Surrogate-model predictions

Nb3S4(10-10) deposited on rhombohedral InSe(0001) was studied in surrogate r²SCAN+rVV10 (remark: this method failed a lab check: work of separation), where its work of separation equals 0.74 J/m².

P63/mmc Ta3AlC2(0001) on Pm-3m TaIr3(111) was studied in surrogate r²SCAN+rVV10, where its work of separation equals 5.84 J/m².

Within surrogate r²SCAN+rVV10, Mo(110) on Sr-ended SrVO3(001) (cubic perovskite structure) (remark: this method has passed no lab check, and failed one on pairs that react) is found to have a work of separation of 1.19 J/m².

Within surrogate r²SCAN+rVV10, Ba(110) in contact with La2SiO5(100) (X1 oxyorthosilicate type) (remark: this method failed a lab check: a work of adhesion's change between two substrates) is found to have a work of separation of 0.8 J/m².

Within surrogate r²SCAN+rVV10, Pb(111) deposited on RbTmS2(0001) (remark: this method failed a lab check: work of separation) is found to have a work of separation of 0.21 J/m².

ZrRu(100) deposited on RbLaSe2(0001) was studied in surrogate r²SCAN+rVV10 (remark: this method failed a lab check: work of separation), where its work of separation equals 0.4 J/m².

BaPd(111) deposited on Ru(10-10) was studied in surrogate r²SCAN+rVV10, where its work of separation equals 2.63 J/m².

Within surrogate r²SCAN+rVV10, P42/mnm TaO2(110) on R-3m NaLuS2(0001) (remark: this method failed a lab check: work of separation) is found to have a work of separation of 0.57 J/m².

Pt(111) in contact with V-ended V3Si(111) (A15 type) was studied in surrogate r²SCAN+rVV10 (remark: this method has passed no lab check, and failed one on pairs that react), where its work of separation equals 5.32 J/m².

CuPd(110) in contact with TiSi2(111) (C54 structure) was studied in surrogate r²SCAN+rVV10 (remark: this method has passed no lab check, and failed one on pairs that react), where its work of separation equals 3.35 J/m².

MnSb(10-10) deposited on In(101) was studied in surrogate r²SCAN+rVV10, where its work of separation equals 1.09 J/m².

TiN(001) in contact with MoO2(010) (tugarinovite type) was studied in surrogate r²SCAN+rVV10 (remark: this method has passed no lab check, and failed one on pairs that react), where its work of separation equals 1.71 J/m².

NbC(100) deposited on Nb4AlC3(0001) was studied in surrogate r²SCAN+rVV10, where its work of separation equals 3.81 J/m².

Within surrogate r²SCAN+rVV10, Ru2Si(100) deposited on Mo(110) is found to have a work of separation of 5.12 J/m².

Within surrogate r²SCAN+rVV10, RhSi(100) deposited on Nd2O3(0001) (remark: this method failed a lab check: work of separation) is found to have a work of separation of 1.26 J/m².

Within surrogate r²SCAN+rVV10, ZrTe5(010) deposited on TaN(10-10) [P-62m] is found to have a work of separation of 1.4 J/m².

Within surrogate r²SCAN+rVV10, P42/mnm IrO2(110) on I4122 CdAs2(110) (remark: this method failed a lab check: work of separation) is found to have a work of separation of 1.03 J/m².

Within surrogate r²SCAN+rVV10, P4132 Nb3Al2C(110) on Pm-3m TbZn(110) is found to have a work of separation of 3.13 J/m².

Within surrogate r²SCAN+rVV10, Co2MnGe(111) deposited on SnO2(110) (remark: this method failed a lab check: work of separation) is found to have a work of separation of 1.95 J/m².

Ba(110) in contact with B-ended ZrB2(0001) (aluminium diboride type) was studied in surrogate r²SCAN+rVV10 (remark: this method has passed no lab check, and failed one on pairs that react), where its work of separation equals 3.19 J/m².

MoB(001) deposited on Cu2CdSnS4(001) was studied in surrogate r²SCAN+rVV10 (remark: this method failed a lab check: work of separation), where its work of separation equals 1.02 J/m².

P42/mnm TiO2(100) on R-3m RbSmSe2(10-14) was studied in surrogate r²SCAN+rVV10, where its work of separation equals 0.69 J/m².

Bi2Ir2O7(111) deposited on SrMg2As2(0001) was studied in surrogate r²SCAN+rVV10 (remark: this method failed a lab check: work of separation), where its work of separation equals 1.84 J/m².

fcc Co(100) deposited on AlB2(0001) was studied in surrogate r²SCAN+rVV10, where its work of separation equals 4.82 J/m².